ML-r2SCAN with HSE06's shift predicts that amorphous Sn89Zn7Si4 oxide (remark: a learned potential made the glass; this method failed a lab check) has a RI at 633 nm of 2.062.
ML-HSE gives tetragonal Cs₂LiAlAs₂ (No. 139) a predicted smallest direct gap of 1.88 eV.
ML-r2SCAN+rVV10 gives monoclinic Rb₂NiSnS₄ (No. 9) an effective hole mass for density of states calculations of 9.6 m₀.
ML-r²SCAN gives BaCd(BO3)F (P-6) a lattice contribution to the static dielectric constant of 8.0.
ML-r²SCAN gives tetragonal BaSc₂PdO₅ (No. 127) a 11 component of the elastic stiffness tensor in Voigt notation of 248 GPa.
ML-r2SCAN+rVV10 predicts that NaMg2Br5 (C2/c) has a vibrational free energy F_vib at T = 1000 K of -462 meV per atom.
ML-r²SCAN predicts that tetragonal Co₅GaPd₄ (No. 123) has a L* of 83.3.
ML-r²SCAN gives hexagonal UIrTl (No. 189) a net magnetization of 0.001 μB/atom.
ML-r²SCAN gives orthorhombic ScRuSn₂ (No. 63) an atomisation energy per atom of 4.69 eV/atom.
ML-r²SCAN predicts that triclinic Ba₈LaAsO₁₀ (No. 2) has an energy separation to the next conduction band of 0.34 eV.
ML-r2SCAN+rVV10 and r2SCAN gives rhombohedral Bi₂Te₂S (No. 160) a highest figure of merit for piezoelectric energy harvesting of 0.60 GPa.
ML-r²SCAN gives triclinic La₂W₄O₁₅ (No. 2) an effective hole mass for density of states calculations of 10.0 m₀.
ML-r²SCAN predicts that trigonal ordered CuGa₀.₅Al₀.₅O₂ (No. 164) has a birefringence δ of 0.280.
ML-r2SCAN+rVV10 predicts that I41/amd TaBO4(100) on P6/mmm ScB2(0001) has a shortest interatomic distance across the interface of 1.93 Å.
ML-r²SCAN gives Y5Ni2Ga5 (C2/m) a 700–1350 nm absorption cross section per volume of a sphere in water in the small-particle limit of 6.02 μm²/μm³.
ML-r²SCAN gives LaNb3O9 (P63/m) a Debye velocity of 2.55 km s⁻¹.